A fitted model's guesses for possibly hypothetical materials:

compound  space group  theory  Abbe number (ν_d)
Ni2HfO4  R-3  ML-r2SCAN with independent particles and HSE06's gap  32.7